Learned estimates of DFT results for possibly hypothetical materials (not simulated directly):

Task: estimate the ML-HSE06 with spin–orbit coupling result for the Mg0.9375Hg0.0625Te–MgTe heterointerface, strained to Hg0.625Zn0.375Te (110) (remark: this method failed a lab check).
Answer: valence band offset ΔEv (positive if lower in MgTe) 0.1 eV

Task: estimate the ML-HSE06 with spin–orbit coupling result for InAs/In0.5Al0.5As0.4375Sb0.5625 on GaSb(001) (remark: this method failed a lab check).
Answer: valence band offset ΔEv (positive if lower in In0.5Al0.5As0.4375Sb0.5625) -0.2 eV

Q: What does ML-HSE06 with spin–orbit coupling give for the Rh0.75Si0.25–Ge0.125Si0.875 heterointerface, strained to Si (001) (remark: this method failed a lab check)?
A: The valence band offset ΔEv (positive if lower in Si0.875Ge0.125) is 0.1 eV.

Task: estimate the ML-HSE06 with spin–orbit coupling result for the AlP0.1875As0.8125–In0.0625Al0.6875Ga0.25As0.5625Sb0.4375 heterointerface, strained to In0.375Al0.625As (001) (remark: this method failed a lab check).
Answer: valence band offset ΔEv (positive if lower in In0.0625Al0.6875Ga0.25As0.5625Sb0.4375) -0.6 eV

Q: What does ML-HSE06 with spin–orbit coupling give for the Ga0.9375In0.0625As–AlSb heterointerface, strained to AlAs (001) (remark: this method failed a lab check)?
A: The valence band offset ΔEv (positive if lower in AlSb) is -0.7 eV.

Task: estimate the ML-HSE06 with spin–orbit coupling result for the AlSb0.8125P0.1875–Al0.25Ga0.75As0.125Sb0.875 heterointerface, strained to GaAs (001) (remark: this method failed a lab check).
Answer: valence band offset ΔEv (positive if lower in Al0.25Ga0.75As0.125Sb0.875) -0.4 eV

Q: What does ML-HSE06 with spin–orbit coupling give for the In0.5Ga0.5As0.9375Sb0.0625–Ga0.125Al0.875Sb heterointerface, strained to InAs (001) (remark: this method failed a lab check)?
A: The valence band offset ΔEv (positive if lower in Al0.875Ga0.125Sb) is -0.1 eV.

Task: estimate the ML-HSE06 with spin–orbit coupling result for the AlSb–In0.625Al0.375As0.8125P0.1875 heterointerface, strained to InP (001) (remark: this method failed a lab check).
Answer: valence band offset ΔEv (positive if lower in In0.625Al0.375As0.8125P0.1875) 0.7 eV

Task: estimate the ML-HSE06 with spin–orbit coupling result for the Al0.0625Ga0.9375P0.625Sb0.375–Al0.4375Ga0.5625As0.25P0.75 heterointerface, strained to GaAs (001) (remark: this method failed a lab check).
Answer: valence band offset ΔEv (positive if lower in Al0.4375Ga0.5625As0.25P0.75) 0.7 eV

Task: estimate the ML-HSE06 with spin–orbit coupling result for the Al0.125In0.875As–Zn0.875Mg0.125S0.1875Se0.8125 heterointerface, strained to Ge (110) (remark: this method failed a lab check).
Answer: valence band offset ΔEv (positive if lower in Zn0.875Mg0.125S0.1875Se0.8125) 1.4 eV

Q: What does ML-HSE06 with spin–orbit coupling give for the In0.75Ga0.25As0.6875P0.3125–Cd0.75Mg0.25S0.5Se0.5 heterointerface, strained to InAs (001) (remark: this method failed a lab check)?
A: The valence band offset ΔEv (positive if lower in Cd0.75Mg0.25S0.5Se0.5) is 1.1 eV.

Q: What does ML-HSE06 with spin–orbit coupling give for the AlSb0.6875As0.3125–Hg0.6875Mg0.3125S0.6875Se0.3125 heterointerface, strained to GaSb (001) (remark: this method failed a lab check)?
A: The valence band offset ΔEv (positive if lower in Hg0.6875Mg0.3125S0.6875Se0.3125) is 0.8 eV.

Task: estimate the ML-HSE06 with spin–orbit coupling result for ZnTe/MgS on GaAs(110) (remark: this method failed a lab check).
Answer: valence band offset ΔEv (positive if lower in MgS) 2.5 eV

Task: estimate the ML-HSE06 with spin–orbit coupling result for the GaSb0.9375As0.0625–GaSb heterointerface, strained to GaSb (001) (remark: this method failed a lab check).
Answer: valence band offset ΔEv (positive if lower in GaSb) 0.0 eV

Task: estimate the ML-HSE06 with spin–orbit coupling result for the Ge–Ga0.625Al0.375As heterointerface, strained to Si0.3125Ge0.6875 (110) (remark: this method failed a lab check).
Answer: valence band offset ΔEv (positive if lower in Al0.375Ga0.625As) 0.8 eV

Task: estimate the ML-HSE06 with spin–orbit coupling result for In0.1875Al0.8125As/In0.5Al0.5As0.375P0.625 on In0.625Al0.375As(001) (remark: this method failed a lab check).
Answer: valence band offset ΔEv (positive if lower in In0.5Al0.5As0.375P0.625) 0.1 eV